Estimates, from a fitted model

For each compound: ML-estimated band-gap energy [electronvolts]; ML-estimated highest zone-centre phonon frequency [cm-1]; ML-estimated formation enthalpy [eV/at.]; ML-estimated Young modulus [GPa]; ML-estimated thermal conductivity [W/(m K)]
C₄H₁₉Cs₁₉Cd₇N₄S₁₉ 2.92, 1964, -0.72, 21.7, 0.58
SiMg₀.₇₆Mn₀.₂₄N₂ (Pna2₁) 4.39, 1000, -1.31, 252, 9.9
AgCo₂N₂O₁₀Rb₅ 2.63, 1304, -1.16, 30.4, 0.87
RbMgK₂GeN₃ 2.31, 733, -0.44, 58, 1.93
ZnGa₀.₈₂Al₁.₁₈O₄ 5.68, 748, -2.72, 257, 8.5
Zr1.76Hf0.1CuS4 1.16, 384, -1.51, 80, 1.75
Cs0.02Rb1.98HgO2 3.10, 632, -1.17, 30.9, 1.30
Hf₂TeN₂ 1.75, 624, -1.64, 177, 6.9
Zn0.01Sr0.99La2Se4 2.19, 206, -2.28, 74, 1.18
LiNiBO₃ 4.08, 1260, -2.18, 156, 6.0
Sr₂HfIrO₆ 0.89, 770, -2.77, 148, 2.83
RbCu₂F₃ 3.71, 444, -1.86, 30.6, 0.68
Li₀.₁K₁.₉VCuS₄ 1.84, 506, -1.09, 27.5, 1.38
CsTlP₁.₅V₀.₅O₆ 2.63, 1229, -2.31, 41.3, 1.11
CaZrO₀.₅S₂.₅ 2.41, 503, -2.31, 99, 1.85
BaZrS₁.₁₇Se₁.₈₃ 1.45, 348, -1.99, 74, 1.07
MnS₁.₄O₀.₆ (Pa-3) 2.02, 634, -1.04, 91, 2.97
CoSiN₂ 2.24, 951, -0.67, 306, 23.0
Mg2.31Be0.69P2 1.96, 500, -0.73, 93, 4.56
Na₄Zn(SiS₃)₂ 3.56, 567, -1.19, 39.2, 1.06
K₂Pt₀.₉₉Pd₀.₀₁I₆ 1.32, 191, -0.85, 15.8, 0.65
Na₂Bi₈Se₁₃ 0.49, 173, -0.44, 46.6, 0.69
Y2Se0.6S2.4 2.75, 320, -2.38, 82, 2.86
Sm₄FeS₆O 1.39, 422, -2.27, 91, 1.35